Estimates for ideal, clean interfaces

Pd (111) on a BaBiO3 (001) substrate was studied in ML-predicted r²SCAN+rVV10 (remark: this method failed a lab check: work of separation), where its work of separation equals 1.2 J/m². Within ML-predicted r²SCAN+rVV10, the interface between Fe (110) and rutile-type IrO2 (101) (remark: this method has passed no lab check, and failed one on pairs that react) is found to have a work of separation of 4.1 J/m². BaAg5 (11-21) on a TiAl (101) substrate was studied in ML-predicted r²SCAN+rVV10, where its work of separation equals 2.1 J/m². Im-3m Cs(111) on P4/mmm PdHg(101) was studied in ML-predicted r²SCAN+rVV10, where its work of separation equals 1 J/m². Ti5Si3 (10-11) on a HfSe3 (001) substrate was studied in ML-predicted r²SCAN+rVV10 (remark: this method failed a lab check: work of separation), where its work of separation equals 2.7 J/m². Within ML-predicted r²SCAN+rVV10, Cmcm ZrSi2(001) on Fm-3m PbSe(110) (remark: this method failed a lab check: work of separation) is found to have a work of separation of 1 J/m². Within ML-predicted r²SCAN+rVV10, VIr3 (100) on a Sr3Ti2O7 (001) substrate (remark: this method failed a lab check: work of separation) is found to have a work of separation of 2.2 J/m². Within ML-predicted r²SCAN+rVV10, CaHCl (001) on a PdSe2 (001) substrate is found to have a work of separation of 0.2 J/m². Within ML-predicted r²SCAN+rVV10, Fe3O4 (100) on a MoC (10-10) substrate is found to have a work of separation of 3.6 J/m². Within ML-predicted r²SCAN+rVV10, P4/nmm ZrSiS(001) on Pa-3 MgTe2(100) (remark: this method failed a lab check: work of separation) is found to have a work of separation of 0.3 J/m². Within ML-predicted r²SCAN+rVV10, δ-NbN (100) on a hexagonal Co (10-10) substrate is found to have a work of separation of 2.6 J/m². Within ML-predicted r²SCAN+rVV10, Ta (110) on a K3OI (100) substrate (remark: this method failed a lab check: work of separation) is found to have a work of separation of 1.9 J/m². Within ML-predicted r²SCAN+rVV10, AlTi4N3 (0001) on a LaPb3 (111) substrate is found to have a work of separation of 2.7 J/m². Within ML-predicted r²SCAN+rVV10, C2/m TaSb2(10-1) on I4/mmm TiAl3(001) is found to have a work of separation of 2.1 J/m². Within ML-predicted r²SCAN+rVV10, ZrIr3 (100) on a ZnAl2Te4 (100) substrate (remark: this method failed a lab check: work of separation) is found to have a work of separation of 2.7 J/m². NbAs (001) on a Cd2GeAs4 (001) substrate was studied in ML-predicted r²SCAN+rVV10 (remark: this method failed a lab check: work of separation), where its work of separation equals 2.5 J/m².